Machine-learning estimates, not calculations

Cd on Zr's site next to La on Zr's site in monoclinic ZrO2 (P21/c) was studied in ML-estimated HSE06, where its Eb (positive if bound) for (Cd_{Zr}–La_{Zr})[+2] formed from Cd_{Zr}[+1] + La_{Zr}[+1] equals 0.75 eV.
Within estimated HSE06, the Ba-W pair (Ba_{Hf}–W_{Zr}) in HZO (#7) (chemically ordered alloy) is found to have an Eb (positive if bound) for (Ba_{Hf}–W_{Zr})[-1] formed from Ba_{Hf}[-2] + W_{Zr}[+1] of 0.67 eV.
The S-Y pair (S_{O}–Y_{Ga}) in monoclinic gallium oxide was studied in ML-estimated HSE06, where its Eb (positive if bound) for neutral defects equals -0.36 eV.
Within estimated HSE06, interstitial Cu next to interstitial Si in diamond cubic Si (Fd-3m) is found to have an Eb (positive if bound) for neutral defects of 1.43 eV.
The Ba-S pair (Ba_{Al}–S_{O}) in theta-alumina was studied in ML-HSE06, where its Eb (positive if bound) for (Ba_{Al}–S_{O})[+4] formed from Ba_{Al}[+1] + S_{O}[+3] equals 2.63 eV.
The Lu-Hf pair (Lu_{Hf}–Hfᵢ) in monoclinic hafnium oxide (#14) was studied in ML-HSE06, where its Eb (positive if bound) for neutral defects equals 4.92 eV.
Within surrogate HSE06, the Si-C pair (Si_{Ti}–Cᵢ) in anatase titanium dioxide is found to have an Eb (positive if bound) for EF at the CBM of 0.73 eV.
The Mn-S pair (Mn_{Al}–S_{N}) in aluminum nitride was studied in ML-HSE06, where its Eb (positive if bound) for neutral defects equals 4.03 eV.
Within estimated HSE06, the Ag-Be pair (Ag_{In}–Be_{Zn}) in IGZO (#10) (chemically ordered alloy) is found to have an Eb (positive if bound) for (Ag_{In}–Be_{Zn})[+2] formed from Ag_{In}[+1] + Be_{Zn}[+1] of 0.05 eV.
Within estimated HSE06, the Sr-Cl pair (Sr_{B}–Clᵢ) in zinc-blende boron arsenide is found to have an Eb (positive if bound) for (Sr_{B}–Clᵢ)[0] formed from Sr_{B}[-1] + Clᵢ[+1] of 1.29 eV.
Within estimated HSE06, Si on Ge's site next to interstitial N in diamond-cubic Ge (Fd-3m) is found to have an Eb (positive if bound) for EF at the CBM of 0.54 eV.
Cd on In's site next to Ga on In's site in zinc-blende InP (F-43m) was studied in ML-estimated HSE06, where its Eb (positive if bound) for EF at midgap equals 0.01 eV.
The Be-Mn pair (Be_{Cu}–Mn_{Cu}) in cuprite (cuprous oxide) was studied in ML-estimated HSE06, where its Eb (positive if bound) for EF at the VBM equals -0.57 eV.
Within surrogate HSE06, C on B's site next to La on B's site in h-BN (P63/mmc) is found to have an Eb (positive if bound) for neutral defects of 0.92 eV.
Within estimated HSE06, the Te-F pair (Te_{C}–Fᵢ) in carbon (#227) is found to have an Eb (positive if bound) for EF at the VBM of 2.61 eV.
I on N's site next to I on N's site in beta-Si3N4 (P63/m) was studied in ML-estimated HSE06, where its Eb (positive if bound) for (I_{N}–I_{N})[-2] formed from I_{N}[-2] + I_{N}[0] equals 0.69 eV.